Properties predicted by machine learning (not simulated directly):

ML-r2SCAN+rVV10 gives amorphous Si94Al6 oxynitride with 71% N (remark: a learned potential made the glass) a mean bond length ⟨d⟩ of 1.72 angstrom.
ML-r²SCAN gives Ca2InAlS5 (space group Cmc21) (at 300 K) a c-axis lattice thermal conductivity of 0.9 W/(m·K).
ML-r2SCAN+rVV10 shifted to the HSE06 gap gives YCuMnTe3 (space group Cmcm) a direct absorption onset at α = 10 μm⁻¹ of 2.0 eV.
ML-r²SCAN predicts that RhCoNi3 (space group P21/m) has a current spin polarisation P of 52 %.